Calculated results with some random noise added

monoclinic HfO2 in P21/c, Lu_{Hf}-La_{Hf}
functional: approximate HSE
remark: the host may rearrange around La_Hf–Lu_Hf(+2); the host may rearrange around La_Hf(+1)
E_bind for La_{Hf}^+1 + Lu_{Hf}^+1 ⇌ (La_{Hf}–Lu_{Hf})^+2 (positive = bound): 1.22 eV